Surrogate-model predictions for known or invented materials.

| crystal | symmetry | case | functional | ionization potential (IP) [eV] |
|---|---|---|---|---|
| Ba2AlF7(1-10) | P-1, triclinic | - | ML-r²SCAN | 8.07 |
| Ca2O(CN2) | R-3m, rhombohedral | (10-14) face | ML-r²SCAN | 4.71 |
| KPdF4(001) | Cmcm, orthorhombic | - | ML-r²SCAN | 6.98 |
| Ca7Mg2N6(100) | C2/m, monoclinic | - | ML-r2SCAN+U | 2.36 |
| Lu2ZnO4(110) | Cmc2_1, orthorhombic | - | ML-r²SCAN | 5.46 |
| Zn4FeNbO8(100) | P2_1/c, monoclinic | - | ML-r²SCAN | 5.65 |
| Sc2Si3Pb3S15(010) | Cc, monoclinic | - | ML-r²SCAN | 5.95 |
| Y2H4Se(02-21) | R-3m, rhombohedral | - | ML-r2SCAN+rVV10 | 4.81 |